Estimated by a model fitted to DFT

tetragonal LiOH (001) deposited on rhombohedral RbLaO2 (10-14) was studied in ML-predicted r2SCAN+rVV10, where its work of separation equals 0.57 J/m^2.